These calculated values have been blurred a little, so none is exact.

Note on a pair made of a Ga interstitial and a substitutional Zn impurity at the Ga site in β-Ga2O3 (C2/m): pairing energy for neutral defects (positive means attraction) with approximate HSE06 is about 4.59 eV.
In approximate HSE06, the pairing energy for neutral defects (positive means attraction) associated with a pair made of a substitutional Ti impurity at the Si site and C on the Si site in 4H-SiC is 0.2 eV.
The approximate HSE06 pairing energy for neutral defects (positive means attraction) for a pair made of a substitutional P impurity at the Si site and a substitutional C impurity at the N site in beta-Si3N4 is 4.16 eV.
Note on Al on C's site next to interstitial H in C (Fd-3m): pairing energy for neutral defects (positive means attraction) with approximate HSE06 is about 2.9 eV.
At the approximate HSE06 level, the pairing energy for neutral defects (positive means attraction) for a pair made of interstitial H and a substitutional Be impurity at the Al site in AlAs is about 2.2 eV.
The approximate HSE06 result for the pairing energy for neutral defects (positive means attraction) of a pair made of a substitutional Sn impurity at the Ga site and a substitutional P impurity at the N site in GaN is 0.1 eV.
Evaluating the pairing energy for neutral defects (positive means attraction) for C on Ga's site next to interstitial F in wurtzite GaN (P63mc) (remark: C_Ga–F_i can rearrange into a lower defect; F_i can rearrange into a lower defect) with approximate HSE06 gives 4.39 eV.
With the approximate HSE06 functional, the pairing energy for neutral defects (positive means attraction) for a pair made of interstitial F and a substitutional Lu impurity at the Hf site in monoclinic HfO2 (P21/c) (remark: Lu_Hf–F_i(0) can rearrange into a lower defect; the host may rearrange around Lu_Hf–F_i(0); Lu_Hf–F_i can rearrange into a lower defect; the host may rearrange around F_i(0); F_i can rearrange into a lower defect) works out to about 0.75 eV.
In approximate HSE06, the pairing energy for neutral defects (positive means attraction) associated with F on O's site next to F on O's site in beta-Ga2O3 (C2/m) is about -0.50 eV.
For reference, the approximate HSE06 pairing energy for neutral defects (positive means attraction) for a pair made of interstitial H and a substitutional Cl impurity at the O site in monoclinic ZrO2 (P21/c) is about 2.4 eV.
In the case of a pair made of a substitutional Zn impurity at the Ga site and a substitutional Mg impurity at the Ga site in GaP, the pairing energy for neutral defects (positive means attraction) from approximate HSE06 is 0.41 eV.
Density functional theory with approximate HSE06 puts the pairing energy for neutral defects (positive means attraction) for a pair made of a substitutional vanadium impurity at the Si site and a substitutional Mg impurity at the Si site in 4H-SiC (P63mc) at about 1.6 eV.
Density functional theory with approximate HSE06 puts the pairing energy for neutral defects (positive means attraction) for P on In's site next to Si on In's site in zinc-blende InP (F-43m) at about 0.4 eV.
